Output of a DFT surrogate for real and hypothetical materials:

KNiI3 (I4/mcm) by ML-r2SCAN+U → first moment of the normalized phonon density of states 89 cm⁻¹
hexagonal Sc4In3Cu14Ni (P6/mmm, No. 191) by ML-r2SCAN+rVV10 → mean atomic volume 15 Å^3/atom
orthorhombic KMn3O6 (Cmcm, No. 63) by ML-r2SCAN+U shifted to the HSE06 gap → E_onset (direct absorption, α = 10/μm) 3.3 eV
monoclinic CaSnO3 (P21/c, No. 14) by ML-r2SCAN → hole effective mass along the c axis 5 m0
orthorhombic V4ZnC2Sb (Cmmm, No. 65) by ML-r2SCAN → unscreened plasma energy of the conduction electrons 2.7 eV
tetragonal RbNaZnTe2 (I-4m2, No. 119) by ML-r2SCAN+rVV10 shifted to the HSE06 gap → long-wavelength index of refraction 2.4
rhombohedral LuAlCr2O6 (R3, No. 146) by ML-r2SCAN+U → highest Γ-point LO phonon wavenumber 726 cm⁻¹
trigonal CsB4O6 (01-12) surface (P-3, No. 147), from the bulk band edges by ML-HSE06 → conduction band minimum below the vacuum level 1.2 eV